ML-r²SCAN gives Ce5Ti4Al6In4Ga6 [P4/nmm] a predicted electronic band gap of 0.00 eV.
ML-HSE predicts that AgZnTa4S8 [F-43m] has a predicted electronic band gap of 0.00 eV.